{"compound": "Ti2OAs", "space_group": "R-3m", "method": "ML-r2SCAN, quasi-harmonic to first order", "average linear CTE at 300 K (r2SCAN) [×10⁻⁶ K⁻¹]": 10.6}
{"compound": "Ge5OSe4", "space_group": "P63/mmc", "system": "(10-11) slab", "method": "ML-r²SCAN", "E_vac − E_F [eV]": 4.64}
{"compound": "amorphous Bi17.8Ta15.8O66.3", "method": "ML-r2SCAN with HSE06's shift", "remark": "a learned potential made the glass; this method failed a lab check", "predicted Tauc bandgap E_g [eV]": 3.92}
{"compound": "K4NpTiBr4O5", "space_group": "P21/c", "method": "ML-DD-r2SCANH with spin-orbit coupling", "predicted band gap [eV]": 4.71}